Q: What does ML-r²SCAN give for ErAu on a BeTe(110) substrate?
A: The interface energy per unit area is -0.43 J m⁻².

Q: What does ML-r²SCAN give for RhSb on InAs(001)?
A: The interface energy per unit area is 0.79 J m⁻².

Task: estimate the ML-r²SCAN result for Sr on CdS(10-10).
Answer: interface energy per unit area -4.69 J m⁻²

Task: estimate the ML-r²SCAN result for ScH2 on Ge(001).
Answer: interface energy per unit area 0.58 J m⁻²

Q: What does ML-r²SCAN give for ReB₂ on a Si(001) substrate?
A: The interface energy per unit area is 2.53 J m⁻².

Q: What does ML-r²SCAN give for PdBi₂ on a SiGe(001) substrate?
A: The interface energy per unit area is 0.60 J m⁻².

Task: estimate the ML-r²SCAN result for Ni₃B on a c-BN(110) substrate.
Answer: interface energy per unit area 4.00 J m⁻²

Task: estimate the ML-r²SCAN result for HfN on a Ga₂AsSb(001) substrate.
Answer: interface energy per unit area 1.09 J m⁻²

Task: estimate the ML-r²SCAN result for Ti3Ga on GaN(000-1).
Answer: interface energy per unit area -1.69 J m⁻²

Q: What does ML-r²SCAN give for Fe on a ZnS(110) substrate?
A: The interface energy per unit area is 3.50 J m⁻².

Q: What does ML-r²SCAN give for Ti₃Cu₄ on a CdZnTe₂(001) substrate?
A: The interface energy per unit area is 0.19 J m⁻².

Task: estimate the ML-r²SCAN result for TiIr₃ on a ZnS(001) substrate.
Answer: interface energy per unit area 0.98 J m⁻²

Q: What does ML-r²SCAN give for Ru₂B₃ on a ZnO(101̄0) substrate?
A: The interface energy per unit area is 1.12 J m⁻².

Q: What does ML-r²SCAN give for Ti3AlC2 on AlSb(001)?
A: The interface energy per unit area is 0.21 J m⁻².

Q: What does ML-r²SCAN give for Hf₅Si₃ on an O-terminated diamond(001) substrate?
A: The interface energy per unit area is -4.34 J m⁻².

Q: What does ML-r²SCAN give for MgEr on an InAlAs₂(001) substrate?
A: The interface energy per unit area is -1.53 J m⁻².

Q: What does ML-r²SCAN give for Ni5Ga3 on InGaAs2(110)?
A: The interface energy per unit area is 0.97 J m⁻².

Task: estimate the ML-r²SCAN result for Rh2Ge on InGaAs2(001).
Answer: interface energy per unit area 0.77 J m⁻²

Q: What does ML-r²SCAN give for ScB₁₂ on a Si(001) substrate?
A: The interface energy per unit area is 1.49 J m⁻².

Task: estimate the ML-r²SCAN result for Ta₂C on an InAlP₂(110) substrate.
Answer: interface energy per unit area 1.12 J m⁻²

Task: estimate the ML-r²SCAN result for ZrNi₂Ga on a Si(111) substrate.
Answer: interface energy per unit area -0.22 J m⁻²

Q: What does ML-r²SCAN give for Mo₃Ga on an AlAs(001) substrate?
A: The interface energy per unit area is 1.59 J m⁻².

Q: What does ML-r²SCAN give for TiIr3 on 3C-SiC(110)?
A: The interface energy per unit area is 1.97 J m⁻².

Q: What does ML-r²SCAN give for La₃In on an α-Ga₂O₃(0001) substrate?
A: The interface energy per unit area is -5.45 J m⁻².

Q: What does ML-r²SCAN give for Ti₃Ga on a β-Ga₂O₃(2̄01) substrate?
A: The interface energy per unit area is -2.96 J m⁻².

Q: What does ML-r²SCAN give for Ir₂P on a GaAs(110) substrate?
A: The interface energy per unit area is 0.88 J m⁻².

Task: estimate the ML-r²SCAN result for GdB₂ on a GaSb(110) substrate.
Answer: interface energy per unit area 0.39 J m⁻²

Task: estimate the ML-r²SCAN result for MgPd on an AlN(0001) substrate.
Answer: interface energy per unit area 1.99 J m⁻²

Q: What does ML-r²SCAN give for Er₃Si₅ on a Ga₂AsP(001) substrate?
A: The interface energy per unit area is -0.06 J m⁻².

Q: What does ML-r²SCAN give for VCo2Ga on InP(110)?
A: The interface energy per unit area is 1.26 J m⁻².

Q: What does ML-r²SCAN give for MgEr on ZnO(0001)?
A: The interface energy per unit area is -7.10 J m⁻².

Q: What does ML-r²SCAN give for InBi on a Si(001) substrate, with Sb segregation?
A: The interface energy per unit area is 0.62 J m⁻².